glassy Si<sub>39</sub>Zr<sub>1.2</sub>O<sub>18.5</sub>N<sub>41.3</sub>
functional: ML-r2SCAN+rVV10
remark: a learned potential made the glass
dens.: 2.99 g/cc

amorphous Fe43Ni18B39
functional: ML-r2SCAN meta-GGA
remark: a learned potential made the glass
dens.: 7.15 g/cc